Crystal & Symmetry & Method & Result \\
\hline
LiNpO2(PO4) & C2/m & ML-HSE06 & electronic polarizability α$_e$ 11.8 Å³ per formula unit \\
rhombohedral Ni$_3$Co$_3$Fe & R3m, no. 160 & ML-r²SCAN & r.m.s. Fermi speed 4.65 ×10⁵ m/s \\